compound & space group & theory & single-crystal elastic constant C44 [GPa] \\
\hline
monoclinic TaHfNaO5 & P2_1/c & ML-r2SCAN meta-GGA & 51 \\